Estimates, from a fitted model

ML-estimated high-frequency dielectric constant
ErCoS3 | 10
Rb5TeI9 | 3.9
monoclinic Mn2N2O7 (P2_1/c, no. 14) | 2.9
BaLu2B2O7 | 3.3
orthorhombic CaF6 (Pnma, no. 62) | 2.2
IrSb3Pd0.0004Pt0.0036 | 20
RbC2F3 | 1.9
LaBaAsO5 | 3.5
Cs3Mg2Br7 | 2.9
PbZr0.17Ti0.83O3 | 5.8
Zr0.95Mn0.05Se2 | 10
Al0.23In0.0184Y0.0016Ga0.75N | 4.9
SbF5 | 2.0
Nb2NiS5 | 23
La2O7Sn1.9Sr0.1 | 4.1
Sb0.15Ti0.85Cl4 | 3.4
Pb1.83Mg0.38Nb1.62O6.39 (Fd-3m) | 5.7
Y0.64In0.13La0.0345Ga0.1955N | 6.7
KSc3P2S10 | 5.3
Sc(SbS2)2 | 9
Tl2Fe2Sn2Te4Se3 | 13
Ca3As2 | 7.3
BN0.94F0.06 | 3.5
CsCoBr3 | 3.3
SrHg2P2 | 12
PrBiO3 | 5.4
SbPSe | 14
CsCrAs1.96V0.04O7 | 3.1
AgCd2GaO4 | 4.3
TlI3 | 7.3
Mg0.98Fe0.02O | 3.0
AlVO4 | 3.8